These calculated values have been blurred a little, so none is exact

crystal & space group & system & theory & remark & result \\
\hline
bixbyite yttrium oxide & - & Ca-N pair ($\mathrm{Ca_{Y}}$–$\mathrm{N_{O}}$) & approximate HSE06 hybrid DFT & - & transition level ε(2+/+) measured from the VBM 2.14 eV \\
monoclinic ZrO2 & P21/c & Al on Zr's site next to Al on Zr's site & approximate HSE06 hybrid DFT & - & binding energy of the complex (positive = bound) for Fermi energy at the conduction band edge 0.19 eV \\
diamond-cubic carbon & Fd$\bar{3}$m & diffusion of interstitial As, q=-1 & approximate r2SCAN meta-GGA & The program warned of excitonic_instability at the lowest form or on the highest hop, so an electronic state may not be the lowest; At the highest saddle the closed shell isn't the lowest electronic state; If the spin changes on the way, to 2 unpaired electrons, the barrier in r2SCAN could be as low as 7.31 eV; If the spin changes on the way, to 2 unpaired electrons, the barrier in HSE06 could be as low as 7.57 eV & migration barrier for 3D percolation 8.1 eV \\
bixbyite indium oxide & - & Zn-F pair ($\mathrm{Zn_{In}}$–$\mathrm{F_{i}}$) & approximate HSE06 hybrid DFT & Zn_In–F_i(+1) can rearrange into a lower defect; Zn_In–F_i(0) can rearrange into a lower defect; the host may rearrange around Zn_In–F_i(0); Zn_In–F_i can rearrange into a lower defect & transition level ε(+/0) measured from the VBM 0.07 eV \\
wurtzite gallium nitride & P6$_3$mc & As-Be pair ($\mathrm{As_{N}}$–$\mathrm{Be_{i}}$) & approximate HSE06 hybrid DFT & the host may rearrange around As_N–Be_i(0) & binding energy of the complex (positive = bound) for $\mathrm{As_{N}}$[0] + $\mathrm{Be_{i}}$[2+] + 2 e⁻ → ($\mathrm{As_{N}}$–$\mathrm{Be_{i}}$)[0] 0.36 eV \\
4H-silicon carbide & - & O-O pair ($\mathrm{O_{C}}$–$\mathrm{O_{C}}$) & approximate HSE06 hybrid DFT & - & binding energy of the complex (positive = bound) for neutral defects 1.37 eV \\
Ga2O3 & C2/m & Pd migration by the interstitial mechanism, β-phase, charge 0 & approximate r2SCAN meta-GGA & - & [0 1 0] migration barrier 0.09 eV \\
m-hafnium oxide & - & C-Ca pair ($\mathrm{C_{O}}$–$\mathrm{Ca_{Hf}}$) & approximate HSE06 hybrid DFT & - & binding energy of the complex (positive = bound) for $\mathrm{C_{O}}$[-] + $\mathrm{Ca_{Hf}}$[2-] → ($\mathrm{C_{O}}$–$\mathrm{Ca_{Hf}}$)[3-] -0.99 eV \\